Estimates for ideal, clean interfaces

At the ML-estimated r2SCAN+rVV10 level, a TiN(001)/NaF(001) stack (remark: this method failed a lab check: a work of adhesion's change between two substrates) shows a work of separation W<sub>sep</sub> of 0.4 J/m^2.
At the ML-estimated r2SCAN+rVV10 level, P63/mmc Co(10-10) on Pm-3m SrHg(110) shows a work of separation W<sub>sep</sub> of 2.46 J/m^2.
According to ML-estimated r2SCAN+rVV10, a film of cubic LaN(100) on cubic InAs(100) has a work of separation W<sub>sep</sub> of 1.08 J/m^2.
According to ML-estimated r2SCAN+rVV10, a film of hexagonal CaP(10-10) on hexagonal ZnO(11-20) has a work of separation W<sub>sep</sub> of 1.74 J/m^2.